# Output of a DFT surrogate for materials that may not exist (not calculations)

| Formula | Space group | Theory | Remark | top zone-centre optical mode [cm⁻¹] |
|---|---|---|---|---|
| MgGa2SiN4 | I-42m | ML-DFT (r2SCAN) | without LO-TO splitting | 812 |
| Ca3Fe2O5Cl2 | P-4m2 | ML-r2SCAN+U+rVV10 | without LO-TO splitting | 728 |